Rough figures, taken from calculations and perturbed at random.

The approximate r2SCAN+rVV10 with HSE06 band edges value of the valence offset (film less substrate) for a Cm ScAl3N4(010) [wurtzite (11-20)]/Pna2_1 ZnGeN2(010) heterostructure is about -0.54 eV.
Next is a P2_1/c Ba3As14(010)/R3m BaTiO3(11-20) heterostructure, where approximate r2SCAN+rVV10 with HSE06 band edges puts the valence offset (film less substrate) at about 2.05 eV.
The approximate r2SCAN+rVV10 with HSE06 band edges prediction for the valence offset (film less substrate) of an I-42m Cu2ZnSiTe4(001)/Pbcm CaNb2O4(100) heterostructure is about 0.08 eV.
The approximate r2SCAN+rVV10 with HSE06 band edges valence offset (film less substrate) for a Fddd BaAu2P4(111)/I-42d AgInS2(103) heterostructure is about 0.88 eV.
For reference, the approximate r2SCAN+rVV10 with HSE06 band edges valence offset (film less substrate) for a Pmc2_1 AlInN2(100) [wurtzite (11-20)]/R-3m Ba3Nb2O8(0001) heterostructure is 2.38 eV.
Entry for a R-3m KLaTe2(0001)/Fd-3m C(111) heterostructure: approximate r2SCAN+rVV10 with HSE06 band edges valence offset (film less substrate) = 3.50 eV.
Result for a R-3c LaAlO3(11-20)/Ia-3 Y2O3(110) heterostructure, approximate r2SCAN+rVV10 with HSE06 band edges level, valence offset (film less substrate): 0.0 eV.
Modelling P63/mmc MoS2(0001) on P63/mmc MoTe2(0001) with approximate r2SCAN+rVV10 with HSE06 band edges, one finds that the valence offset (film less substrate) is 0.47 eV.
The valence offset (film less substrate) obtained with approximate r2SCAN+rVV10 with HSE06 band edges for an I4_1/a AgTcO4(001)/I-42m Cu2ZnGeS4(001) heterostructure is about -1.15 eV.
Within approximate r2SCAN+rVV10 with HSE06 band edges, the valence offset (film less substrate) for a P-3m1 ZrS2(0001)/Pnma CuSbS2(001) heterostructure comes to -0.27 eV.
Q: What is the approximate r2SCAN+rVV10 with HSE06 band edges valence offset (film less substrate) for a Fm-3m Cs2SnCl6(100)/I4_1/a SrMoO4(001) heterostructure? A: about 1.10 eV.
